Surrogate-model predictions

We ran estimated r²SCAN+rVV10 on the Fm-3m Pt(110)/Fd-3m MgCu2(110) interface and found that its interface separation energy is 4.7 J/m².